Estimates, from a fitted model

# ML-estimated C12 [GPa]; ML-estimated enthalpy of formation from the elements [eV/at.]
BaSc2ZnSnO7, 100 -2.98
HgTiBr6, 10.0 -1.04
Cd2Ge (No. 225), 38.3 0.01
BaC6Li4O14Zn, 41.6 -1.90